ML estimates for known or invented materials (not calculations)

[ML-DFT-r2SCAN] Ca3Sc2Al7Ga4Rh (space group No. 35): 33 component of the elastic stiffness tensor in Voigt notation = 142 GPa
[ML-r2SCAN+rVV10] ZnAs4Te7 (space group P-3m1): 33 component of the elastic stiffness tensor in Voigt notation = 37 GPa
[ML-DFT-r2SCAN] Nb5CrSc4 (space group No. 65): 33 component of the elastic stiffness tensor in Voigt notation = 140 GPa
[ML-DFT-r2SCAN] Co3RuIr12 (space group No. 51): 33 component of the elastic stiffness tensor in Voigt notation = 562 GPa